Estimates for ideal, clean interfaces

Calculations on I4/mmm In(110) on Fm-3m Rb2S(111) with surrogate r2SCAN+rVV10 (remark: this method failed a lab check: work of separation) yield a work of separation of 0.4 J/m².
Calculations on GeAsSe(001) on Sr3GeO(010) with surrogate r2SCAN+rVV10 yield a work of separation of 0.7 J/m².
With surrogate r2SCAN+rVV10, we obtain for WN(10-10) on Cu2SnTe3(010) a work of separation of 0.7 J/m².
With surrogate r2SCAN+rVV10, we obtain for AgCl(100) on Cu2ZnSnS4(100) a work of separation of 0.7 J/m².